Surrogate-model predictions for known or invented materials (not calculations).

| Crystal | Symmetry | Functional | Result |
|---|---|---|---|
| gadolinium tungstate (Gd$_{2}$W$_{3}$O$_{12}$) | Pba2 | ML-r²SCAN | high-frequency relative permittivity 3.01 |
| Cu2Se | P41212 | ML-r²SCAN | high-frequency relative permittivity 13.4 |
| Ag$_{5}$SbSe$_{4}$ | Cmc2$_{1}$ | ML-r²SCAN | high-frequency relative permittivity 11.1 |
| MgGe(BO$_{3}$)$_{2}$ | R$\bar{3}$ | ML-HSE06, on the structure from r2SCAN+U | high-frequency relative permittivity 3.05 |
| Cs3Pt2Br9 | Cmc21 | ML-r2SCAN+U+rVV10 and HSE06 | high-frequency relative permittivity 4.08 |
| CaRuO$_{5}$ | P6$_{3}$/mmc | ML-r²SCAN | clamped-ion permittivity ε$_{∞}$ computed with the r2SCAN functional 4.74 |
| K$_{3}$TlAc$_{2}$O$_{6}$ | C2/m | ML-r2SCAN and r2SCAN+rVV10 | high-frequency relative permittivity 3.80 |
| Cu$_{4}$GaAl$_{7}$O$_{16}$ | P2/m | ML-HSE06, on the structure from r2SCAN+U | high-frequency relative permittivity 3.53 |